| compound | symmetry | system | functional | remark | result |
|---|---|---|---|---|---|
| tetragonal K₅AgI₄ | I4/m, No. 87 | (110) facet | ML-r²SCAN | - | surface energy 0.13 J/m2 |
| film of NiTe₂(0001) on cubic C(110), fit 4 | - | - | ML-r²SCAN+rVV10 with HSE06 band edges | this method failed a lab check | electron barrier 3.81 eV |
| Sc2TiN2 | P21/m | - | ML-PBEsol with spin–orbit coupling | - | resistivity at 300 K 35.8 μΩ cm |
| monoclinic Li₆Ho(BO₃)₃ | P2₁/c, No. 14 | Zn-on-Li substitution, optimal growth conditions for forming the defect | ML-r²SCAN with HSE06 band edges | further charges may be stable | formation energy with Fermi level in mid gap 0.62 eV |
| Ca(111)–B-terminated TiB₂(0001) interface | - | - | ML-r²SCAN+rVV10 | this method failed a lab check | work of separation 3.76 J/m² |
| monolayer HfSe2 on Y(0001) | - | - | ML-r²SCAN+rVV10 | - | unrelaxed work of separation 2.13 J/m² |
| MgGeO3 | Cmcm | Al on Mg's site | ML-r²SCAN with HSE06 band edges | further charges may be stable | transition level above valence band (+1/0) 4.74 eV |
| orthorhombic RaCd₂SnGe₂Bi₄O₁₅ | Pbcn, No. 60 | - | ML-r²SCAN | - | bulk modulus 78 GPa |
| monoclinic disodium ditungstate (Na₂W₂O₇) | C2, No. 5 | - | ML-r²SCANh | - | electronic permittivity 3.56 |
| monoclinic Li₃Mg₂NpS₆ | C2/m, No. 12 | - | ML-r²SCAN | - | hole mass 5.3 m_e |
| HfB₂(112̄0)/SrIn₂P₂(0001) interface | - | - | ML-r²SCAN+rVV10 | this method failed a lab check | work of separation 2.50 J/m² |
| solid solution of tellurium in platinum at a temperature of 600 K | - | - | ML-r²SCAN | - | free energy of segregation to grain boundaries -0.75 eV |
| rhombohedral MgHf₄Te₈ | R3̄m, No. 166 | - | ML-r²SCAN+rVV10 | - | bulk modulus 38.0 GPa |
| Sr2Al6GeC5 | P3121 | Ge vacancy | ML-r²SCAN with HSE06 band edges | further charges may be stable | transition level above valence band (+1/0) 0.62 eV |
| a-As₅₂Te₁₇Se₃₁ | - | - | ML-r²SCAN+rVV10 | a learned potential made the glass | Young's modulus 17.6 GPa |
| orthorhombic SrCaCoAlO₅ | P2₁2₁2₁, No. 19 | - | ML-r²SCAN | - | static dielectric constant 15.6 |